Estimates for ideal, clean interfaces

1. PdAs2(110) with a Na(110) overlayer: estimated r2SCAN+rVV10 work of separation per unit area 1.43 J m-2
2. Ag(110) with an In(101) overlayer: estimated r2SCAN+rVV10 work of separation per unit area 1.69 J m-2
3. VC(001) covered by TiAl(101): estimated r2SCAN+rVV10 (remark: this method has passed no lab check, and failed one on pairs that react) interface separation energy 3.21 J m-2
4. LuIr2(111) with a W2C(010) overlayer: estimated r2SCAN+rVV10 work of separation per unit area 4.82 J m-2
5. FePd(001) with a TiSb2(110) overlayer: estimated r2SCAN+rVV10 work of separation per unit area 3.32 J m-2
6. Nb3Sn(100) with a LuRh2(100) overlayer: estimated r2SCAN+rVV10 work of separation per unit area 4.89 J m-2
7. cubic CsPbBr3(100) with an AgGaS2(101) overlayer: estimated r2SCAN+rVV10 work of separation per unit area 0.45 J m-2
8. BAsO4(100) with a PdSb2(110) overlayer: estimated r2SCAN+rVV10 (remark: this method failed a lab check: work of separation) work of separation per unit area 0.57 J m-2
9. Pm-3m MgAg(110) on Pm-3m KMgH3(110): estimated r2SCAN+rVV10 (remark: this method failed a lab check: work of separation) work of separation per unit area 0.81 J m-2
10. BaBiO3(010) with a Pt2Ge3(100) overlayer: estimated r2SCAN+rVV10 (remark: this method failed a lab check: work of separation) work of separation per unit area 1.89 J m-2
11. CdCl2(0001) with a tetragonal YSi2(001) overlayer: estimated r2SCAN+rVV10 (remark: this method failed a lab check: work of separation) work of separation per unit area 0.27 J m-2
12. Pnnm RuAs2(101) on P4mm BaTiO3(100): estimated r2SCAN+rVV10 work of separation per unit area 1.15 J m-2
13. HfRu(100) with a Fe3Al2Si4(021) overlayer: estimated r2SCAN+rVV10 work of separation per unit area 4.46 J m-2
14. trigonal SiO2(10-11) with a Ru(10-10) overlayer: estimated r2SCAN+rVV10 (remark: this method failed a lab check: work of separation) work of separation per unit area 2.29 J m-2
15. CaHBr(001) with an YbIn(110) overlayer: estimated r2SCAN+rVV10 (remark: this method failed a lab check: work of separation) work of separation per unit area 0.34 J m-2
16. CdZnTe2(001) [zincblende (100)] with a PbTe(100) overlayer: estimated r2SCAN+rVV10 work of separation per unit area 0.54 J m-2